{"compound": "rhombohedral La2Al5Ir3RhAu", "space_group": "R-3m", "method": "ML-r²SCAN", "mean interband ε2 from 800 to 2500 nm": 35.5}
{"compound": "triclinic SrV6Bi2As2O20", "space_group": "P1", "method": "ML-r2SCAN+U", "mean field temperature [K]": 23.5}